ML estimates (not first-principles results).

We ran ML-r2SCAN+rVV10 on KGaSb4 [C2] and found that its bulk modulus B0 is 21.1 GPa.